# ML estimates for possibly hypothetical materials (not calculations)

The N self-interstitial (N_i) in BeB16N16 (space group P3m1) was studied in ML-r²SCAN with HSE06 band edges (remark: further charges may be stable), where its transition level ε(0/−) measured from the VBM equals 2.14 eV.
Within ML-r2SCAN, AlCuGe2 (space group P4/nmm) is found to have a bulk modulus of 87 GPa.
Within ML-r2SCAN, Ca3Al2N4 (space group P2_12_12_1) is found to have an effective mass (holes) of 3.9 mₑ.
Bi2GaSe4Br (space group C2/m) was studied in ML-r²SCAN+rVV10, where its direction-averaged phonon thermal conductivity of the isotopically pure crystal at 300 K from the Boltzmann transport equation with r2SCAN equals 1.00 W/m·K.
Within ML-r²SCAN with HSE06's shift, amorphous Ge0.13Te0.16Se0.58S0.13 (remark: a learned potential made the glass; this method failed a lab check) is found to have an estimated optical band gap Eg from the Tauc plot of 1.33 eV.
Within ML-r²SCAN with hybrid band edges, a Ge channel with an a-TiO1.22P0.52 dielectric (remark: a learned potential made the glass; this method failed a lab check) is found to have a CBO (insulator relative to the semiconductor) of 1.08 eV.
Na4Fe3Ge3MoBrO15 (space group P-43n) was studied in ML-r2SCAN, where its high-frequency dielectric constant ε∞ (r2SCAN) equals 3.09.
The (0001) surface of Ni12Cu6Ga (space group R-3) was studied in an ML model of the study of adsorption in HSE06 (starting from r²SCAN's structures), where its E_ads(Cl) from HSE06 equals -1.16 eV.
BaAl2Te4 (space group P-1) was studied in ML-r²SCAN+rVV10, with HSE06's ε∞, where its static dielectric constant κ equals 10.4.
Within ML-r2SCAN, a dilute Sr solute in Si (space group Im-3m) is found to have a solution energy E_sol (elemental solute reference) of 2.29 eV.
Within ML-r2SCAN, TiGe (space group Pnma) is found to have an electron-phonon resistivity at 300 K of 31.0 μΩ·cm.
Na2LiVH6 (space group Fm-3m) was studied in ML-r²SCAN+U, where its me* equals 2.20 mₑ.